Estimates from a network trained on simulations for possibly hypothetical materials:

With ML-r2SCAN+rVV10, we obtain for the BaGeF₆ (011̄2) (R3̄m)/CdSe (100) (F4̄3m) interface (remark: this method failed a lab check) a work of separation of 0.38 J/m².

Calculations on amorphous hafnium niobium scandium oxide (Hf₀.₄₈Nb₀.₂₇Sc₀.₂₅O₂.₀₁) with ML-r2SCAN with HSE06's shift (remark: a learned potential made the glass; this method failed a lab check) yield an estimated Tauc gap of 4.44 eV.

Calculations on the junction between CdTe and CdS, coherently strained to (001)-oriented MgTe with ML-HSE06 + spin-orbit coupling (remark: this method failed a lab check) yield a hole barrier from the first layer into the second of 0.87 eV.

Calculations on Ti2Pd15Mg2 (Pm) with ML-DFT (r2SCAN) yield a formation energy of -0.50 eV per atom.

Calculations on a neutral Cu vacancy in Cu2WSr4 (I-43m) (Cu-rich) with ML-DFT (r2SCAN) yield a formation energy of 0.46 eV.

Calculations on single-layer SnSe₂/Ti (0001) with ML-r2SCAN+rVV10 yield a unrelaxed work of separation of 7.15 J/m².

With ML-DFT (r2SCAN), we obtain for one hydrogen and one nitrogen atom with their lattice sites swapped in C₈H₁₄N₆S₂Zn (P1̄, no. 2) (charge: 0) an energy to exchange two nearby atoms of 0.85 eV.

Calculations on MgGeN₂ (magnesium germanium nitride) (Pnma, no. 62) with ML-hybrid DFT (HSE06) yield an electronic permittivity of 4.54.

Calculations on W₃SnRb₂O₁₂ (Pm, no. 6) with ML-DFT (r2SCAN) yield a mean electron effective mass of 1.97 electron masses.

Calculations on a dilute solid solution of sulfur in Mn (manganese) (I4̄3m, no. 217) with ML-DFT (r2SCAN) yield a heat of solution from its element of -0.59 eV.

With ML-DFT (r2SCAN), we obtain for La₂MgSi₄Ni (Amm2, no. 38) an estimated band gap of 0.00 eV.

Calculations on C₁₆H₁₄Sr₂N₆O₅ (C2, no. 5) with ML-hybrid DFT (HSE06) yield an estimated band gap of 4.48 eV.

Calculations on GaCa₂ (P6₃/mmc, no. 194) with ML-r2SCAN+rVV10 yield a shear modulus of 15.9 GPa.

Calculations on a Ta₂Co/Ge (110) stack with ML-DFT (r2SCAN) yield an interface energy of 0.76 J/m².

With ML-DFT (r2SCAN), we obtain for a Lu₅Si₃/Si (100) stack an interface energy of 0.93 J/m².

Calculations on the (010) facet of Zn₁₁GaMg₁₇ (Cm, no. 8) with ML-RPBE yield an adsorption energy of N by RPBE of -0.38 eV.

Calculations on the neutral nitrogen vacancy (V_N) in Cr₃GaN₂ (Cmcm, no. 63) (in the nitrogen-rich limit) with ML-DFT (r2SCAN) yield a formation energy of 1.82 eV.

With ML-r2SCAN+rVV10, we obtain for LiAlSe₂ (lithium aluminum selenide) (I4̄2d, no. 122) (for T = 300 K) an isotopically pure lattice thermal conductivity of 12.6 W/(m K).

With ML-r2SCAN+rVV10, we obtain for a-SiTiON (33.1 at.% Si, 2.5 at.% Ti, 50.9 at.% O and 13.5 at.% N) (remark: a learned potential made the glass) a Young's modulus of 98 GPa.

Calculations on GdCrTeO6 (P-31c) with ML-DFT (r2SCAN) (remark: without LO-TO splitting) yield a highest zone-center phonon frequency of 736 cm⁻¹.

Calculations on Se dissolved in Ni at 900 K with ML-DFT (r2SCAN) yield a free energy of segregation to grain boundaries of -0.88 eV.

With ML-r2SCAN+rVV10 with HSE06 band edges, we obtain for BeSiN₂ (100) (Pna2₁) with a Ti (101̄0) (P6₃/mmc) overlayer (remark: this method failed a lab check) an electron barrier of 3.03 eV.

Calculations on Si-terminated La₂SiO₅ (010) (X1 oxyorthosilicate type) with a Ru (0001) overlayer with ML-r2SCAN+rVV10 (remark: this method failed a lab check) yield a work of separation of 1.13 J/m².

Calculations on the junction between GaSb₀.₉₃₇₅As₀.₀₆₂₅ and In₀.₇₅Al₀.₂₅As₀.₁₈₇₅P₀.₈₁₂₅, coherently strained to (001)-oriented GaAs with ML-HSE06 + spin-orbit coupling (remark: this method failed a lab check) yield an electron barrier from the first layer into the second of -0.04 eV.